{"compound": "Ca3La6Mg10Sc3Al2Sn8", "space_group": "P3, #143", "method": "ML-r2SCAN meta-GGA", "shear modulus G [GPa]": 34.0}
{"compound": "NpOs2Si2", "space_group": "I4/mmm, #139", "method": "ML-r2SCAN meta-GGA", "estimated VBM–CBM gap [eV]": 0.00}